Estimates from a network trained on simulations for real and hypothetical materials:

Within ML-r²SCAN, amorphous 85SiO₂·15WO₃ (remark: a learned potential made the glass) is found to have a static k value of 4.49. Within ML-r²SCAN, amorphous Ni50P27Si23 oxynitride with 50% N (remark: a learned potential made the glass) is found to have a static k value of 9.8. Within ML-r²SCAN, amorphous 72.4Al₂O₃·27.6SrO (remark: a learned potential made the glass) is found to have a static k value of 9.0. Within ML-r²SCAN, amorphous 32.3Sc₂O₃·46.2HfO₂·21.5Al₂O₃ (remark: a learned potential made the glass) is found to have a static k value of 16.8. amorphous Sr76Al21Ti3 oxide was studied in ML-r²SCAN (remark: a learned potential made the glass), where its static k value equals 12.9. Within ML-r²SCAN, amorphous 35.9La₂O₃·59.2HfO₂·4.9Y₂O₃ (remark: a learned potential made the glass) is found to have a static k value of 22.4. Within ML-r²SCAN, amorphous 69GeO₂·31SiO₂ (remark: a learned potential made the glass) is found to have a static k value of 4.96. amorphous 87HfO₂·13GeO₂ was studied in ML-r²SCAN (remark: a learned potential made the glass), where its static k value equals 17.4. amorphous 66.7La₂O₃·33.3ZrO₂ was studied in ML-r²SCAN (remark: a learned potential made the glass), where its static k value equals 26.4. Within ML-r²SCAN, amorphous B60K18Zr16Al6 oxide (remark: a learned potential made the glass) is found to have a static k value of 6.82. amorphous 65.8SnO₂·29.5Ga₂O₃·4.7In₂O₃ was studied in ML-r²SCAN (remark: a learned potential made the glass), where its static k value equals 13.6. Within ML-r²SCAN, amorphous 48In₂O₃·40WO₃·12Ga₂O₃ (remark: a learned potential made the glass) is found to have a static k value of 15.0. amorphous 42.7SiO₂·29.2SnO₂·24MgO·4.2Ga₂O₃ was studied in ML-r²SCAN (remark: a learned potential made the glass), where its static k value equals 8.6. a-Hf₆₉O₁₁H₂₀ (mass density 1.896 g cm⁻³) was studied in ML-r²SCAN (remark: a learned potential made the glass), where its static k value equals 16.1. Within ML-r²SCAN, amorphous 42.3SiO₂·29.7ZnO·14.3Al₂O₃·13.7BaO (remark: a learned potential made the glass) is found to have a static k value of 8.1. amorphous 45GeO₂·44SnO₂·11MgO was studied in ML-r²SCAN (remark: a learned potential made the glass), where its static k value equals 11.1.